Estimates for ideal, clean interfaces

| compound | functional | remark | ideal work of separation (W_sep) [J/m²] |
|---|---|---|---|
| cubic HfO2(111) covered by VTc(100) | surrogate r2SCAN+rVV10 | this method failed a lab check: work of separation | 2.62 |
| Ca(110) covered by NdHg(100) | surrogate r2SCAN+rVV10 | - | 1.69 |
| P63/mmc LiNbO2(0001) on I4/mmm Ca4As2O(001) | surrogate r2SCAN+rVV10 | - | 0.99 |
| cubic BN(110) covered by ErMg(111) | surrogate r2SCAN+rVV10 | this method failed a lab check: work of separation | 1.93 |
| Ag2SiO3(001) covered by AuSn(10-11) | surrogate r2SCAN+rVV10 | this method failed a lab check: work of separation | 1.64 |
| La2Sn2O7(100) covered by ZrS(001) | surrogate r2SCAN+rVV10 | this method failed a lab check: work of separation | 0.99 |
| YMg(100) covered by Cu(111) | surrogate r2SCAN+rVV10 | - | 2.72 |
| Cu3TaS4(100) covered by tetragonal BaTiO3(100) | surrogate r2SCAN+rVV10 | - | 1.07 |
| Zr5Si3(10-11) covered by Pd(100) | surrogate r2SCAN+rVV10 | - | 4.69 |
| Pnma ZrGe(010) on C2/m Al2O3(100) | surrogate r2SCAN+rVV10 | this method failed a lab check: work of separation | 0.68 |
| InGaAs2(001) [zincblende (100)] covered by CoPt(001) | surrogate r2SCAN+rVV10 | this method failed a lab check: work of separation | 3 |
| MoO3(100) covered by Rh2S3(100) | surrogate r2SCAN+rVV10 | - | 0.3 |
| Cmce CoGe2(111) on Pm-3m ZrRu(111) | surrogate r2SCAN+rVV10 | - | 3.88 |
| BP(110) covered by LaScO3(001) | surrogate r2SCAN+rVV10 | - | 1.94 |
| In(001) covered by HfSi2(010) | surrogate r2SCAN+rVV10 | - | 2.02 |
| Pnnm NiSb2(010) on P-3m1 CaZn2As2(10-11) | surrogate r2SCAN+rVV10 | this method failed a lab check: work of separation | 0.55 |